# Estimates from a network trained on simulations for possibly hypothetical materials (not first-principles results)

* GaPtPdZr (P-6m2): ML-r2SCAN reflectance (dip in reflectance) 36.2 %
* AuPtZr (P4/nmm): ML-r2SCAN reflectance (dip in reflectance) 39.4 %